Predictions of a model fitted to DFT for possibly hypothetical materials (not calculations)

We ran ML-HSE06 on Mg3MoN4 in P63mc and found that its estimated Eg is 4.16 eV.
We ran ML-HSE06 on ordered Sn0.5Ge0.5S in C2 and found that its estimated Eg is 1.30 eV.